| crystal | space group | case | method | remark | result |
|---|---|---|---|---|---|
| orthorhombic AuSn4(010)/hexagonal AlN(10-10) interface | - | - | ML-r2SCAN+rVV10 with HSE06 band edges | this method failed a lab check | electron barrier 2.76 eV |
| rock salt-structured VC(001)–Ta(110) interface | - | - | ML-r2SCAN+rVV10 | this method failed a lab check | work of separation 4.21 J/m² |
| GaTi4C3 (10-10) surface | P63/mmc | - | ML-r2SCAN | - | work function 3.92 eV |
| C9H14N2O7 | P-1 | - | ML-r2SCAN | - | hole mass 13.1 m_e |
| TaSrNa5P4 | Cc | calculated at 300 K | ML-r2SCAN | - | isotopically pure lattice thermal conductivity 1.14 W/(m K) |
| KNbO3–LaSc0.75Al0.25O3 heterointerface on a (001) BaTi0.25Ge0.75O3 substrate | - | - | an ML model of a dielectric-dependent hybrid with spin–orbit coupling | this method failed a lab check | hole barrier from the first layer into the second 0.00 eV |
| Mg3Ni3Ir | F-43m | - | ML-r2SCAN | - | estimated band gap 0.00 eV |
| Ra2BaO3 | Pcca | - | ML-r2SCAN | - | estimated band gap 2.24 eV |